Approximate values from a learned model (not first-principles results):

[ML-DFT (r2SCAN)] cubic Cr1 Sb1 Te1 (P2₁3): optical permittivity ε_opt = 19
[ML-hybrid DFT (HSE06)] tetragonal Co3 O8 Rb12 V1 (I-4): optical permittivity ε_opt = 3.2
[ML-DFT (r2SCAN)] Ag3NbSe4 (P-43m): optical permittivity ε_opt = 5.4
[ML-HSE06+D3] monoclinic ordered Al₀.₇₅Ga₁.₂₅O₃ (P2₁): optical permittivity ε_opt = 3.3
[ML-r2SCAN and r2SCAN+rVV10] Ba3YInS6 (R-3c): optical permittivity ε_opt = 5.3
[ML-r2SCAN+U and HSE06] triclinic Ca1 Hf1 O6 V2 (P1): optical permittivity ε_opt = 4.5
[ML-hybrid DFT (HSE06)] monoclinic Ba1 Nb2 O7 Pd1 (P2₁/c): optical permittivity ε_opt = 4.6
[ML-DFT (r2SCAN)] tetragonal Gd1 Mg1 O1 P1 (P4/nmm): high-frequency dielectric constant ε∞ (r2SCAN) = 7.1
[ML-hybrid DFT (HSE06)] monoclinic Al3 Cr1 O6 (Pc): optical permittivity ε_opt = 3.6
[ML-DFT (r2SCAN)] tetragonal Al2 Si1 Te1 (I-42d): high-frequency dielectric constant ε∞ (r2SCAN) = 10
[ML-hybrid DFT (HSE06)] rhombohedral As3 Ba1 Cu1 U1 (R3): optical permittivity ε_opt = 17
[ML-DFT (r2SCAN)] tetragonal C1 Cl1 F4 O1 (I4cm): high-frequency dielectric constant ε∞ (r2SCAN) = 2.3